Rough figures, taken from calculations and perturbed at random.

At the approximate HSE06 hybrid DFT level, the (-/2-) CTL below the CBM for a boron atom occupying a silicon lattice site next to a silicon vacancy (BSi–VSi) in β-silicon carbide (remark: B_Si–v_Si can rearrange into a lower defect) is 0.57 eV.
Checked the approximate HSE06 hybrid DFT (+/0) CTL below the CBM for a substitutional gold atom next to a substitutional phosphorus atom (AuSi–PSi) in diamond cubic silicon and got 0.65 eV.
For a carbon atom occupying an aluminum lattice site next to a chlorine atom occupying an oxygen lattice site (CAl–ClO) in α-alumina (remark: a lower state of C_Al–Cl_O(+3) may be missing; C_Al–Cl_O can rearrange into a lower defect), the approximate HSE06 hybrid DFT (3+/2+) CTL below the CBM is about 7.2 eV.
This section concerns a carbon atom occupying an oxygen lattice site next to a zinc atom occupying an aluminum lattice site (CO–ZnAl) in sapphire (alumina) (remark: C_O–Zn_Al(-2) is lower with its parts further apart; C_O–Zn_Al(-3) has rearranged away from the named sites), whose (2-/3-) CTL below the CBM in approximate HSE06 hybrid DFT is about 2.7 eV.
Entry for an aluminum atom occupying a silicon lattice site next to oxygen at an interstitial site (Al_Si–Oᵢ) in 4H-silicon carbide: approximate HSE06 hybrid DFT (-/3-) CTL below the CBM = 0.16 eV.
Within approximate HSE06 hybrid DFT, the (+/-) CTL below the CBM for a fluorine atom occupying an oxygen lattice site (FO) in α-alumina (R-3c) comes to about -0.3 eV.
In the approximate HSE06 hybrid DFT description of a phosphorus atom occupying a silicon lattice site next to a silicon vacancy (PSi–VSi) in 4H-silicon carbide (remark: P_Si–v_Si can rearrange into a lower defect), the (-/2-) CTL below the CBM is about 0.7 eV.
The approximate HSE06 hybrid DFT (+/-) CTL below the CBM for hydrogen at an interstitial site (Hᵢ) in ferroelectric orthorhombic hafnium oxide is 2.2 eV.
According to approximate HSE06 hybrid DFT, the (+/-) CTL below the CBM for a chlorine atom occupying an oxygen lattice site next to a sodium atom occupying a copper lattice site (ClO–NaCu) in cuprite (cuprous oxide) (remark: Cl_O–Na_Cu(-1) has rearranged away from the named sites) equals 1.11 eV.
Based on approximate HSE06 hybrid DFT, the (0/-) CTL below the CBM for O on N's site next to a vacancy of Al in wurtzite AlN (P63mc) is estimated at 3.92 eV.
When a lanthanum atom occupying a calcium lattice site next to a fluorine vacancy (LaCa–VF) in calcium fluoride (Fm-3m) is treated with approximate HSE06 hybrid DFT, the (+/0) CTL below the CBM is about 1.80 eV.
The approximate HSE06 hybrid DFT prediction for the (+/0) CTL below the CBM of a substitutional germanium atom next to iron at an interstitial site (Ge_Si–Feᵢ) in silicon-I is 0.3 eV.
Method: approximate PBE0; property: (3+/2+) CTL below the CBM; structure: W on In's site in bixbyite In2O3 (Ia-3) (remark: at or just beyond a band edge in HSE06); value: 0.03 eV.
Note that the approximate HSE06 hybrid DFT (+/-) CTL below the CBM for lithium at an interstitial site (Liᵢ) in monoclinic hafnium oxide (P2₁/c) (remark: some electrons of Li_i(-1) may be the host's own) is 0.36 eV.
Evaluating the (+/2-) CTL below the CBM for a nitrogen atom occupying an oxygen lattice site next to an yttrium atom occupying a titanium lattice site (NO–YTi) in anatase (titanium dioxide) with approximate HSE06 hybrid DFT gives about 1.0 eV.
For an arsenic atom occupying a nitrogen lattice site next to a boron atom occupying a gallium lattice site (AsN–BGa) in wurtzite gallium nitride (P6₃mc), approximate HSE06 hybrid DFT gives the (+/0) CTL below the CBM as about 2.72 eV.
What does approximate HSE06 hybrid DFT give for the (2-/3-) CTL below the CBM of a barium atom occupying a hafnium lattice site next to a titanium atom occupying a hafnium lattice site (BaHf–TiHf) in baddeleyite-type hafnium oxide? about 1.59 eV.
